Machine-learning estimates, not calculations

4H-SiC, nearest-neighbour pair of the Cr interstitial and N substituting for C
functional: ML-estimated HSE06
pair binding energy at total charge +3: -1.02 eV

c-Si, complex of a Fe interstitial and a Ni interstitial
functional: surrogate HSE06
binding energy (Fermi level at mid-gap): 0.18 eV